GaInSr (C2/m) / ML-HSE06 / predicted electronic band gap 0.00 eV
InHgBF4 (C2/m) / ML-HSE06 / predicted electronic band gap 0.88 eV
MoHgAsPSe2 (R-3) / ML-HSE06 / predicted electronic band gap 1.02 eV
Ba3PN (P-3m1) / ML-HSE06 / predicted electronic band gap 1.27 eV
PdCu8Ca7O16 (C2/m) / ML-HSE06 / predicted electronic band gap 2.52 eV
RbAuF4 (C2/c) / ML-HSE06 / predicted electronic band gap 4.58 eV
TaHfScO6 (P42nm) / ML-HSE06 / predicted electronic band gap 5.07 eV
Ba3ZnSi2 (Ibam) / ML-HSE06 / predicted electronic band gap 0.04 eV